{"formula": "monoclinic InAl2Sb3", "sg": "No. 9", "case": "substitutional Mg impurity at the In site (Mg_In), under the most favorable growth conditions for the defect", "xc": "ML-r²SCAN+rVV10 with HSE06 band edges", "remark": "further charges may be stable", "formation energy E_f of the defect with charge -1 for a Fermi level at the top of the valence band [eV]": 0.88}
{"formula": "AgBiCdF6", "sg": "P-6", "xc": "ML-r²SCAN shifted to the HSE06 gap", "predicted offset of the absorption onset above the band gap [eV]": 0.297}